Surrogate-model predictions

AlN (P63mc), vacancy-mediated chlorine diffusion, wurtzite, on N's site, paired with a vacancy of N, charge +1 by surrogate HSE06 => migration energy 5.14 eV
GaN, As_i(+5), wurtzite by ML-r2SCAN => migration energy 2.08 eV
Y3Al5O12 (Ia-3d), Sb interstitial, q = +5, garnet by surrogate r2SCAN => migration barrier 2.02 eV
Si, +1 state of vacancy-assisted Lu on Si sites (with V_Si), diamond-cubic by surrogate r2SCAN => kinetic barrier to long-range diffusion 2.28 eV
bcc W, Ca on W moving with a neighbouring V_W by surrogate r2SCAN => migration energy 2.06 eV
wurtzite ZnO, Al in interstitial configuration in the +1 charge state by ML-predicted HSE06 => kinetic barrier to long-range diffusion 1.13 eV
HfSiO4 (I41/amd), Ar migration by the interstitial mechanism, zircon-type, charge 0 by ML-r2SCAN => hopping barrier for long-range diffusion 0.17 eV
BeO, substitutional S on the O sublattice diffusing with a O vacancy with charge 0, wurtzite by ML-predicted HSE06 => migration enthalpy 5.22 eV
Ni (Fm-3m), Pt on the Ni site paired with a Ni vacancy, fcc by estimated r2SCAN => energy barrier for diffusion (excluding formation) 1.42 eV
Sc2O3 (Ia-3), S_int carrying total charge -2, bixbyite by ML-predicted r2SCAN => activation energy for migration 1.85 eV
HfO2 (Pca21), Se migration by the vacancy mechanism, polar orthorhombic, on O's site, paired with a vacancy of O, charge +2 by ML-r2SCAN => migration barrier 1.93 eV
AlAs (F-43m), Ge interstitial carrying total charge 0, zinc-blende by estimated r2SCAN => migration barrier 0.94 eV
GaAs (F-43m), interstitial Pd atoms [0], zinc-blende by surrogate r2SCAN => diffusion barrier 0.38 eV
SiC (F-43m), vacancy-mediated Sc diffusion, 3C, on C's site, paired with a vacancy of C, charge +3 by estimated HSE06 => migration barrier 5.33 eV
LiTaO3, S interstitial in the -2 charge state, rhombohedral by ML-predicted r2SCAN => migration energy 1.24 eV
GaP (F-43m), -3 state of B_Ga–V_Ga pair, zinc-blende by ML-estimated r2SCAN => migration barrier 2.36 eV
LaAlO3 (R-3c), Cr migration by the interstitial mechanism, rhombohedral, charge +1 by ML-predicted HSE06 => energy barrier for diffusion (excluding formation) 1.76 eV
ZrSiO4, Br interstitial carrying total charge -1, zircon-type by ML-r2SCAN => activation energy for migration 0.15 eV
crystalline InGaZnO4, with Ga and Zn ordered in rows, 0 state of Se atom at an interstitial site by ML-estimated HSE06 => hopping barrier for long-range diffusion 0.62 eV
fcc Pt, P_Pt-V_Pt pair by surrogate r2SCAN => diffusion barrier 0.6 eV
CaF2, I on F moving with a neighbouring V_F carrying total charge +1, fluorite-type by ML-predicted r2SCAN => migration enthalpy 2.13 eV
zinc-blende ZnS, W_Zn-V_Zn pair, q = -1 by ML-predicted r2SCAN => rate-limiting migration barrier 1.83 eV
Y2O3 (Ia-3), migration of interstitial N, bixbyite, charge -1 by surrogate HSE06 => rate-limiting migration barrier 1.56 eV
TiO2, interstitial Au atoms in charge state -1, anatase by ML-r2SCAN => migration energy 1.05 eV
GaSb (F-43m), -4 state of Cd_Ga bound to a nearest-neighbour Ga vacancy, zinc-blende by ML-predicted r2SCAN => energy barrier for diffusion (excluding formation) 2 eV
orthorhombic NiSi, Ni-site Se with an adjacent Ni vacancy by ML-predicted r2SCAN => kinetic barrier to long-range diffusion 2.27 eV
Ga2O3 (C2/m), migration of interstitial Zn, β-phase, charge 0 by ML-r2SCAN => migration enthalpy 0.46 eV
Al2O3 (C2/m), F_int^+1, θ-phase by ML-r2SCAN => migration barrier 1.21 eV
WS2 (P63/mmc), In migration by the interstitial mechanism, bulk 2H, charge +1 by estimated r2SCAN => diffusion barrier 1.4 eV
tetragonal ZrO2, diffusing Ag interstitials carrying total charge +2 by ML-predicted r2SCAN => energy barrier for diffusion (excluding formation) 1.87 eV
Ge (Fd-3m), mobile interstitial Mn carrying total charge 0, diamond-cubic by ML-r2SCAN => activation energy for migration 0.33 eV
BAs (F-43m), Hf on B moving with a neighbouring V_B, q = -1, zinc-blende by ML-estimated r2SCAN => diffusion barrier 3.69 eV